These calculated values have been blurred a little, so none is exact.

In the approximate r2SCAN description of iron sitting on aluminum or indium sites where the In0.5Al0.5As layer meets the underlying InP(001) (1.43×10¹⁴ per cm²), the segregation energy (from the interior of In0.5Al0.5As) is about -0.14 eV.
Q: What is the approximate r2SCAN segregation energy (from the interior of Si0.25Ge0.75) for substitutional S on Ge or Si sites at the Ge/Si0.25Ge0.75(001) interface (1.59×10¹⁴ per cm²) (remark: the alloy is an ordered stand-in)? A: about -0.02 eV.
The approximate HSE06 functional places the segregation energy (from the interior of Ge) for interstitial H at the Ge/Si0.25Ge0.75(001) interface (1.59×10¹⁴ per cm²) (remark: the alloy is an ordered stand-in) at 0.0 eV.
Result for substitutional Se on the As site at the In0.5Al0.5As/In0.5Ga0.5As(001) interface (1.44×10¹⁴ per cm²), approximate r2SCAN level, segregation energy (from the interior of In0.5Al0.5As): about -0.2 eV.
Using approximate r2SCAN, we find that the segregation energy (from the interior of Ge) for the Ge/Si(001) heterojunction with Na incorporated interstitially at the interface (0.84×10¹⁴ per cm²) is -0.06 eV.
For reference, the approximate r2SCAN segregation energy (from the interior of GaN) for the In0.25Ga0.75N/GaN(0001) heterojunction with an interfacial Cu interstitial (0.95×10¹⁴ per cm²) is about -0.4 eV.
Approximate HSE06 | interstitial Li at the Si/Si0.75Ge0.25(001) interface (1.66×10¹⁴ per cm²) (remark: the alloy is an ordered stand-in) | segregation energy (from the interior of Si) | about -0.11 eV
Entry for Se in place of Ge or Si at the interface of Si0.5Ge0.5 on Si(111) (1.95×10¹⁴ per cm²) (remark: the alloy is an ordered stand-in): approximate r2SCAN segregation energy (from the interior of Si) = 0.0 eV.
For a system consisting of substitutional Se on the As site at the Al0.5Ga0.5As/GaAs(001) interface (1.56×10¹⁴ per cm²), the approximate HSE06 segregation energy (from the interior of GaAs) is about 0.0 eV.
Entry for Sb in place of N at the interface of In0.25Ga0.75N on GaN(0001) (0.71×10¹⁴ per cm²): approximate r2SCAN segregation energy (from the interior of In0.25Ga0.75N) = about -0.08 eV.
Our approximate HSE06 estimate of the segregation energy (from the interior of Si) for the Si0.5Ge0.5/Si(110) heterostructure with an interfacial Ge or Si atom replaced by Al (1.19×10¹⁴ per cm²) (remark: the alloy is an ordered stand-in) is -0.29 eV.
Our approximate r2SCAN estimate of the segregation energy (from the interior of In0.5Al0.5P) for an interfacial Fe impurity occupying the Al, Ga or In site in the In0.5Al0.5P-on-In0.5Ga0.5P(001) heterostructure (1.55×10¹⁴ per cm²) is -0.01 eV.
Entry for substitutional N on the P site at the In0.5Al0.5P/In0.5Ga0.5P(001) interface (1.55×10¹⁴ per cm²): approximate r2SCAN segregation energy (from the interior of In0.5Ga0.5P) = -0.6 eV.
Here the segregation energy (from the interior of Si) for the Si0.5Ge0.5/Si(110) heterostructure with an interfacial Ge or Si atom replaced by Ga (0.6×10¹⁴ per cm²) (remark: the alloy is an ordered stand-in) is given by approximate r2SCAN as about -0.20 eV.
In the approximate r2SCAN description of cadmium sitting on gallium or indium sites where the In0.5Ga0.5P layer meets the underlying GaAs(001) (1.56×10¹⁴ per cm²), the segregation energy (from the interior of GaAs) is about -0.2 eV.
